Surrogate-model predictions

{"formula": "rhombohedral LaAlO3", "sg": "R-3c", "case": "C on La's site next to W on Al's site", "xc": "ML-HSE06", "remark": "shallow levels aren't counted", "trap level Et − Ev (2-/3-) [eV]": 4.55}